Values estimated by a neural network for known or invented materials (not calculations)

1. gamma-ZnCl$_2$: ML-r2SCAN+rVV10 m$_n$* parallel to the (001) plane 0.39 mₑ
2. Ac$_2$RuO$_5$ (actinium ruthenium oxide) (I4/m, No. 87): ML-DFT-r2SCAN m$_n$* parallel to the (001) plane 9.7 mₑ
3. CaMgPI (R-3m): ML-r2SCAN+rVV10 m$_n$* parallel to the (001) plane 0.37 mₑ
4. V4In2Hg3O16 (P3221): ML-r2SCAN+rVV10 m$_n$* parallel to the (001) plane 1.33 mₑ
5. K2GeF6 (P-3m1): ML-DFT-r2SCAN m$_n$* parallel to the (001) plane 0.65 mₑ
6. Sc$_3$B$_4$TeRhS$_3$O$_{24}$ (R3m, No. 160): ML-DFT-r2SCAN m$_n$* parallel to the (001) plane 9.5 mₑ
7. RaAlIO$_6$ (P312, No. 149): ML-DFT-r2SCAN m$_n$* parallel to the (001) plane 0.56 mₑ
8. MgBi6S10 (R-3m): ML-r2SCAN+rVV10 m$_n$* parallel to the (001) plane 0.218 mₑ
9. Rb3Mg2SrF9 (P-3m1): ML-DFT-r2SCAN m$_n$* parallel to the (001) plane 0.52 mₑ
10. MnCrCo$_2$O$_8$ (manganese chromium cobalt oxide) (P6$_3$mc, No. 186): ML-r2SCAN+U m$_n$* parallel to the (001) plane 5.1 mₑ
11. NiCo$_2$AsO$_6$ (R3, No. 146): ML-r2SCAN+U m$_n$* parallel to the (001) plane 7.3 mₑ
12. ZrH$_2$Te (R3m, No. 160): ML-DFT-r2SCAN m$_n$* parallel to the (001) plane 0.45 mₑ
13. SrZrN2 (R-3m): ML-DFT-r2SCAN m$_n$* parallel to the (001) plane 0.276 mₑ
14. CaW$_6$O$_{13}$ (calcium tungsten oxide) (R-3, No. 148): ML-DFT-r2SCAN m$_n$* parallel to the (001) plane 8.9 mₑ
15. Na3VOF5 (I4mm): ML-r2SCAN+U m$_n$* parallel to the (001) plane 16.1 mₑ
16. In2(CN2)3 (P6322): ML-DFT-r2SCAN m$_n$* parallel to the (001) plane 0.89 mₑ